Machine-learning estimates, not calculations

crystal  theory  remark  result
Pm-3n Mo3Si(100) on top of P43212 ZnP2(001)  ML-estimated r2SCAN+rVV10  this method failed a lab check: work of separation  ideal work of separation (W_sep) 2.84 J/m^2
Fm-3m Co2MnSi(111) on top of Pnnm FeSe2(010)  ML-estimated r2SCAN+rVV10  this method failed a lab check: work of separation  ideal work of separation (W_sep) 2.41 J/m^2
F-43m ZnSe(111)A on top of Pnma BaCl2(001)  ML-estimated r2SCAN+rVV10  -  ideal work of separation (W_sep) 0.37 J/m^2
P63mc BeO(10-10) on top of P42/mmc PtS(101)  ML-estimated r2SCAN+rVV10  -  ideal work of separation (W_sep) 0.38 J/m^2
I-42d CuInS2(101) on top of F-43m ZnTe(110)  ML-estimated r2SCAN+rVV10  -  ideal work of separation (W_sep) 0.6 J/m^2
C2/m TiO(20-1) on top of P42/mnm CoGa3(001)  ML-estimated r2SCAN+rVV10  -  ideal work of separation (W_sep) 2.35 J/m^2
P63/mcm Nb5N6(10-10) on top of I4/mmm TiAl3(101)  ML-estimated r2SCAN+rVV10  -  ideal work of separation (W_sep) 3.56 J/m^2
Ag(001) on VSi2(11−21) (C40 structure)  ML-estimated r2SCAN+rVV10  this method has passed no lab check, and failed one on pairs that react  separation work 2.09 J/m^2
Pm-3m LiTl(111) on Fm-3m Cs2PbCl6(111)  ML-estimated r2SCAN+rVV10  this method failed a lab check: work of separation  ideal work of separation (W_sep) 1.99 J/m^2
Pm-3m CuAu3(111) on top of Fm-3m SrCl2(111)  ML-estimated r2SCAN+rVV10  this method failed a lab check: work of separation  ideal work of separation (W_sep) 0.42 J/m^2
Fm-3m NbN(100) on top of P21/c LaTaO4(100)  ML-estimated r2SCAN+rVV10  this method failed a lab check: work of separation  ideal work of separation (W_sep) 1.1 J/m^2
Fm-3m Rh(110) on top of P63/mcm Zr5Si3(10-10)  ML-estimated r2SCAN+rVV10  -  ideal work of separation (W_sep) 5.21 J/m^2
Pm-3m ScRh3(100) on Fd-3m YRh2(110)  ML-estimated r2SCAN+rVV10  -  ideal work of separation (W_sep) 4.09 J/m^2
Pnma Ru2Si(001) on top of Cmcm ZrSi(010)  ML-estimated r2SCAN+rVV10  -  ideal work of separation (W_sep) 3.71 J/m^2
P63/mmc Hf(0001) on top of P41212 SiO2(100)  ML-estimated r2SCAN+rVV10  this method failed a lab check: work of separation  ideal work of separation (W_sep) 3.18 J/m^2
P6/mmm YbSi2(11-20) on top of Fm-3m NdSe(100)  ML-estimated r2SCAN+rVV10  -  ideal work of separation (W_sep) 1.32 J/m^2